Formula	Functional	Result
I-42d CdSnP2(101) on P-4m2 AlInP2(001) [zincblende (100)], fit 2	ML-r2SCAN+rVV10 with HSE06 band edges	valence-band edge of CdSnP2 above that of AlInP2 0.20 eV
rhombohedral BaTiO3(11-20)/hexagonal ScN(11-20) interface	ML-r2SCAN+rVV10 with HSE06 band edges	valence-band edge of BaTiO3 above that of ScN -2.57 eV
rhombohedral IrF3(10-14)/trigonal CaMg2Bi2(0001) interface	ML-r2SCAN+rVV10 with HSE06 band edges	valence-band edge of IrF3 above that of CaMg2Bi2 -1.22 eV
trigonal HfS2(0001)/tetragonal HfO2(001) interface	ML-r2SCAN+rVV10 with HSE06 band edges	valence-band edge of HfS2 above that of HfO2 2.04 eV